These calculated values have been blurred a little, so none is exact.

Approximate HSE06 predicts the migration barrier along [0 0 1] for molybdenum interstitial migration in zircon-type ZrSiO$_{4}$ (I4$_{1}$/amd, #141, q=+2, unpaired electrons: 2) to be 1.27 eV.
Result for iron interstitial migration in wurtzite GaN (P6$_{3}$mc, #186, q=+2, unpaired electrons: 4), approximate HSE06 level, ΔE$_{m}$ for migration in the (0 0 1) plane: 0.8 eV.
For cobalt interstitial migration in wurtzite GaN (P6$_{3}$mc, #186, q=+1, unpaired electrons: 2), the approximate r²SCAN ΔE$_{m}$ for migration in the (0 0 1) plane is 1.39 eV.
Modelling cobalt interstitial migration in bulk 2H-MoS$_{2}$ (P6$_{3}$/mmc, #194, q=+1, unpaired electrons: 2) with approximate HSE06, one finds that the ΔE$_{m}$ for migration in the (0 0 1) plane is about 0.35 eV.
For the fluorine–vacancy pair moving on the nitrogen sublattice in zinc-blende BN (F$\bar{4}$3m, #216, q=+3) (remark: The guest and the vacancy have formal charges of one sign, so they may repel, and be kept together only by the definition), the ΔE$_{m}$ for 3D migration expected from approximate r²SCAN is 6.37 eV.
The approximate HSE06 prediction for the ΔE$_{m}$ for migration in the (0 0 1) plane of K migration by the interstitial mechanism in WSe2 (P63/mmc, bulk 2H, charge +1) (remark: r2SCAN's barrier changed by -0.31 eV from the smaller supercell to the larger, so it may not be converged in the cell's size) is 1.3 eV.
The approximate HSE06 data give the ΔE$_{m}$ for migration in the (0 0 1) plane for Se migration by the vacancy mechanism in WS2 (P63/mmc, bulk 2H, on S's site, paired with a vacancy of S, charge 0) (remark: At the highest saddle the closed shell isn't the lowest electronic state; If the spin changes on the way, to 2 unpaired electrons, the barrier in r2SCAN could be as low as 3.18 eV; If the spin changes on the way, to 2 unpaired electrons, the barrier in HSE06 could be as low as 3.23 eV) as 3.69 eV.
Turning to Cr migration by the interstitial mechanism in Si3N4 (P63/m, β-phase, charge +2, unpaired electrons: 4), the approximate r²SCAN migration barrier along [0 0 1] amounts to about 0.06 eV.
In approximate HSE06, the ΔE$_{m}$ for 3D migration associated with antimony interstitial migration in diamond-cubic Ge (Fd$\bar{3}$m, #227, q=+1) is about 0.78 eV.
For reference, the approximate r²SCAN ΔE$_{m}$ for 3D migration for Al migration by the vacancy mechanism in SiC (F-43m, 3C, on Si's site, paired with a vacancy of Si, charge -1) (remark: The program warned of excitonic_instability at the lowest form or on the highest hop, so an electronic state may not be the lowest; At the highest saddle the closed shell isn't the lowest electronic state; If the spin changes on the way, to 2 unpaired electrons, the barrier in r2SCAN could be as low as 4.79 eV; If the spin changes on the way, to 2 unpaired electrons, the barrier in HSE06 could be as low as 5.42 eV) is 5.04 eV.
As for beryllium interstitial migration in bixbyite In$_{2}$O$_{3}$ (Ia$\bar{3}$, #206, q=+2), the ΔE$_{m}$ for 3D migration with approximate r²SCAN comes out at about 1.47 eV.
The entry for chromium interstitial migration in ordered zinc-blende InGaAs$_{2}$ (P$\bar{4}$m2, #115, q=+1, unpaired electrons: 5) records the approximate HSE06 ΔE$_{m}$ for migration in the (0 0 1) plane as about 0.2 eV.
For the ΔE$_{m}$ for 3D migration of nitrogen interstitial migration in bixbyite Sc$_{2}$O$_{3}$ (Ia$\bar{3}$, #206, q=-3) (remark: In r2SCAN a form with the displaced host atom further from the guest, or the host further rearranged, lies up to 0.3 eV below the lowest compact form), approximate HSE06 yields 2.4 eV.
We report the approximate HSE06 ΔE$_{m}$ for 3D migration for Ni migration by the interstitial mechanism in InP (F-43m, zinc-blende, charge 0) as 1.26 eV.
The ΔE$_{m}$ for 3D migration that approximate r²SCAN assigns to fluorine interstitial migration in bixbyite Y$_{2}$O$_{3}$ (Ia$\bar{3}$, #206, q=-1) is about 2.1 eV.
Modelling Sn migration by the interstitial mechanism in LiTaO3 (R3c, rhombohedral, charge +2) with approximate r²SCAN, one finds that the ΔE$_{m}$ for 3D migration is 3.56 eV.
Applied to the zirconium–vacancy pair moving on the boron sublattice in zinc-blende BN (F$\bar{4}$3m, #216, q=-2), approximate r²SCAN gives the ΔE$_{m}$ for 3D migration as about 4.8 eV.
